Surrogate-model predictions

* monoclinic HfO$_{2}$, Mn–N complex (Mn$_{\mathrm{Hf}}$–N$_{\mathrm{i}}$): ML-HSE06 E$_{bind}$ ((Mn$_{\mathrm{Hf}}$-N$_{\mathrm{i}}$)$^{5-}$ from Mn$_{\mathrm{Hf}}^{2-}$ + N$_{\mathrm{i}}^{3-}$, positive = bound) -1.05 eV